formula & symmetry & theory & remark & result \\
\hline
AgO6VW & No. 9 & ML-r²SCAN & - & formation energy from the elements -2.03 eV atom⁻¹ \\
Al40N36H19Lu5 glass (density 1.893 g/cm³) & - & ML-r²SCAN & a learned potential made the glass & zero-frequency dielectric constant 7.6 \\
TaN(100) contact to monolayer Sb2Te3 & - & ML-r2SCAN+rVV10 & - & work of separation without relaxation 1.86 J m-2 \\
TaC(100) contact to monolayer Bi2Te3 & - & ML-r2SCAN+rVV10 with HSE06 band edges & this method failed a lab check & barrier height ΦBn -0.88 eV \\